{"compound": "MgTiO3", "space_group": "R-3", "method": "ML-r2SCANh", "high-frequency dielectric constant": 4.16}
{"compound": "Sr15Hf3Cr6Ni2Se27O8", "space_group": "I-4", "method": "ML-HSE", "high-frequency dielectric constant": 6.47}
{"compound": "CaAgScF6", "space_group": "P-31c", "method": "ML-HSE", "high-frequency dielectric constant": 2.16}
{"compound": "InSb2S", "space_group": "P-1", "method": "ML-r²SCAN", "r2SCAN high-frequency relative permittivity": 11.5}
{"compound": "Mg2(BO4)(PO4)", "space_group": "Pbam", "method": "ML-r²SCAN", "r2SCAN high-frequency relative permittivity": 2.46}
{"compound": "ScO2", "space_group": "P-3m1", "method": "ML-r2SCAN+U and r2SCAN+U+rVV10", "high-frequency dielectric constant": 4.02}
{"compound": "Y2HgO4", "space_group": "P-3m1", "method": "ML-r²SCAN", "high-frequency dielectric constant": 4.16}
{"compound": "Al5O7(OLi)", "space_group": "P6_3mc", "method": "ML-r²SCAN", "high-frequency dielectric constant": 2.92}
{"compound": "La2GeO4(OH)2", "space_group": "C2/c", "method": "ML-r²SCAN", "high-frequency dielectric constant": 3.46}
{"compound": "CaSiO3", "space_group": "P2/c", "method": "ML-r²SCAN", "high-frequency dielectric constant": 2.73}
{"compound": "C9H10CoO9", "space_group": "P-1", "method": "ML-HSE", "high-frequency dielectric constant": 2.86}
{"compound": "BiCdScO6", "space_group": "P-31c", "method": "ML-r2SCAN+U and HSE06", "high-frequency dielectric constant": 4.83}